Surrogate-model predictions

hexagonal Zr5Si3(10-10) on a tetragonal CdZnTe2(100) [zincblende (110)] substrate was studied in ML-predicted r2SCAN+rVV10 (remark: this method failed a lab check: work of separation), where its W_sep equals 1.88 J/m^2.

bcc Li(111) on a tetragonal Mo5Si3(110) substrate was studied in ML-predicted r2SCAN+rVV10, where its W_sep equals 2.5 J/m^2.

Within ML-predicted r2SCAN+rVV10, Cmcm Pd3Te2(021) on Im-3m Ta(110) is found to have a W_sep of 3.75 J/m^2.

Within ML-predicted r2SCAN+rVV10, cubic LaSe(100) on a trigonal SrMg2As2(10-11) substrate (remark: this method failed a lab check: work of separation) is found to have a W_sep of 0.96 J/m^2.

Within ML-predicted r2SCAN+rVV10, orthorhombic Zr2Se(100) on a cubic RuAl(110) substrate is found to have a W_sep of 2.56 J/m^2.

hexagonal Sr(0001) on an orthorhombic PdP2O6(210) substrate was studied in ML-predicted r2SCAN+rVV10 (remark: this method failed a lab check: work of separation), where its W_sep equals 3.26 J/m^2.

P4/mmm NbRu(110) on Fm-3m Pd(110) was studied in ML-predicted r2SCAN+rVV10, where its W_sep equals 4.74 J/m^2.

orthorhombic Co2Si(100) on a rhombohedral Sb2TeSe2(0001) substrate was studied in ML-predicted r2SCAN+rVV10 (remark: this method failed a lab check: work of separation), where its W_sep equals 1.88 J/m^2.

Within ML-predicted r2SCAN+rVV10, hexagonal Hf2S(10-10) on a cubic ZrRh3(110) substrate is found to have a W_sep of 3.82 J/m^2.

hexagonal Zr(0001) on a tetragonal Hf2Ge(101) substrate was studied in ML-predicted r2SCAN+rVV10, where its W_sep equals 3.44 J/m^2.

Within ML-predicted r2SCAN+rVV10, P21/c Pd7Se2(100) on R-3m NaRhO2(0001) (remark: this method failed a lab check: work of separation) is found to have a W_sep of 1.14 J/m^2.

Within ML-predicted r2SCAN+rVV10, Fm-3m LaMg3(100) on Cmc21 K2S3(010) (remark: this method failed a lab check: work of separation) is found to have a W_sep of 2.78 J/m^2.

orthorhombic BiF3(100) on a monoclinic Y2GeO5(10-1) substrate was studied in ML-predicted r2SCAN+rVV10, where its W_sep equals 1.46 J/m^2.

cubic InP(100) on a cubic BaO(100) substrate was studied in ML-predicted r2SCAN+rVV10, where its W_sep equals 0.78 J/m^2.

Within ML-predicted r2SCAN+rVV10, tetragonal Hf5Te4(110) on a bcc W(110) substrate is found to have a W_sep of 2.5 J/m^2.

Within ML-predicted r2SCAN+rVV10, hexagonal NbB2(0001) on a tetragonal LaOF(101) substrate (remark: this method failed a lab check: work of separation) is found to have a W_sep of 1.4 J/m^2.

Within ML-predicted r2SCAN+rVV10, P-3m1 TiTe2(0001) on R-3 BaSnF6(11-20) (remark: this method failed a lab check: work of separation) is found to have a W_sep of 0.25 J/m^2.

Within ML-predicted r2SCAN+rVV10, ferroelectric orthorhombic HfO2(100) on a cubic Li2Se(111) substrate is found to have a W_sep of 0.55 J/m^2.

Fd-3m YIr2(111) on P4/mmm CuAu(110) was studied in ML-predicted r2SCAN+rVV10, where its W_sep equals 3.11 J/m^2.

Within ML-predicted r2SCAN+rVV10, P63/mcm Mn5Ge3(10-10) on P4/mmm MnIr(110) is found to have a W_sep of 3.59 J/m^2.

cubic SiC2N4(111) on an orthorhombic InI(001) substrate was studied in ML-predicted r2SCAN+rVV10, where its W_sep equals 0.61 J/m^2.

Within ML-predicted r2SCAN+rVV10, Fm-3m Pt(100) on P63/mmc Cr2AlC(0001) is found to have a W_sep of 5.89 J/m^2.

Within ML-predicted r2SCAN+rVV10, rhombohedral RbDyO2(10-14) on a cubic TiPtGe(110) substrate is found to have a W_sep of 1.51 J/m^2.

Within ML-predicted r2SCAN+rVV10, tetragonal CuAu(110) on a cubic CdTe(110) substrate (remark: this method failed a lab check: work of separation) is found to have a W_sep of 1 J/m^2.